Surrogate-model predictions (not first-principles results).

ML-r2SCAN gives ordered Mg0.5Zn0.5GeAs2 [No. 82] an electron Frohlich coupling of 0.07.
ML-r2SCAN+rVV10 and r2SCAN gives NaTbSe2 [R-3m] an electron Frohlich coupling of 1.7.
ML-r2SCAN gives LaAsTe [No. 62] an electron Frohlich coupling of 0.33.
ML-r2SCAN predicts that K3SiF7 [No. 127] has an electron Frohlich coupling of 5.
ML-r2SCAN gives Sr5Sc2In6O17 [No. 166] an electron Frohlich coupling of 1.7.
ML-r2SCAN gives Ca7Mg9Sc2Si7O33 [Imma] an electron Frohlich coupling of 2.9.
ML-r2SCAN predicts that Pr4Nd4Pt3Se3O8 [No. 1] has an electron Frohlich coupling of 2.1.
ML-r2SCAN predicts that CsK2SiF7 [P4/mbm] has an electron Frohlich coupling of 5.
ML-r2SCAN gives Ba2Au2HfS5 [P63/mmc] an electron Frohlich coupling of 1.9.
ML-r2SCAN predicts that InGa3S6 [P-1] has an electron Frohlich coupling of 0.9.
ML-r2SCAN+rVV10 and r2SCAN predicts that NaLiAl2Br8 [R-3] has an electron Frohlich coupling of 2.1.
ML-r2SCAN+rVV10 and r2SCAN predicts that C6H15AtN3NaO3 [P31c] has an electron Frohlich coupling of 1.9.
ML-r2SCAN gives Cs2Rb4As3S5O10 [P-1] an electron Frohlich coupling of 13.
ML-r2SCAN+rVV10 and r2SCAN gives Sn2H27C33SN15 [No. 2] an electron Frohlich coupling of 4.
ML-r2SCAN gives Sm4O4Se3 [No. 38] an electron Frohlich coupling of 1.3.
ML-r2SCAN predicts that CsCuMgS2 [No. 119] has an electron Frohlich coupling of 1.5.
ML-r2SCAN gives ScErO3 [No. 62] an electron Frohlich coupling of 5.
ML-r2SCAN gives Ag4NbS4 [No. 121] an electron Frohlich coupling of 0.5.
ML-r2SCAN predicts that C13H18N2O4 [Cc] has an electron Frohlich coupling of 7.
ML-r2SCAN gives ordered BaAgSb0.875As0.125 [No. 92] an electron Frohlich coupling of 0.7.
ML-r2SCAN predicts that BaBi2CeO6 [No. 146] has an electron Frohlich coupling of 11.
ML-r2SCAN gives Lu2V2O5 [P-3m1] an electron Frohlich coupling of 1.4.
ML-r2SCAN gives In(OH)3 [No. 176] an electron Frohlich coupling of 1.9.
ML-r2SCAN+rVV10 and r2SCAN predicts that MoO(N2O7) [No. 12] has an electron Frohlich coupling of 5.